Properties predicted by machine learning (not calculations)

Calculations on the (111) Sc6ReN8 surface (Fm-3m) with ML-PBEsol yield a workfunction of 3.55 eV. With ML-LDA, we obtain for the (105) Al7Zn3 surface (P4/mmm) a workfunction of 4.35 eV. With ML-r²SCAN, we obtain for the (104) SnIr2O7 surface (P4_2/mmc) a workfunction of 6.43 eV. Calculations on the (0001) surface of SmMn6Al6 (P6/mmm) with ML-r²SCAN yield a workfunction of 4.22 eV. Calculations on the (100) Cd2Sn7 surface (P-43m) with ML-r²SCAN yield a workfunction of 4.27 eV. With ML-r²SCAN, we obtain for the (021) Ti4In3 surface (P-1) a workfunction of 4.19 eV. With ML-r2SCAN+rVV10, we obtain for the (170) K9Li5Tl3Ag15Te15Ir5 surface (C222_1) a workfunction of 3.88 eV. With ML-r²SCAN, we obtain for the (1-31) Ga2B3 surface (P-1) a workfunction of 4.41 eV. Calculations on the (118) Pt15Zn4Sb surface (P4/mmm) with ML-r²SCAN yield a workfunction of 5.06 eV. With ML-r²SCAN, we obtain for the (101) Y3Rh2Sb3 surface (P2_1/m) a workfunction of 3.40 eV. Calculations on the (122) Sc4AgAl3 surface (Pmmm) with ML-r²SCAN yield a workfunction of 3.81 eV. With ML-r²SCAN, we obtain for the (110) SrLa4In5 surface (P4/mmm) a workfunction of 3.17 eV.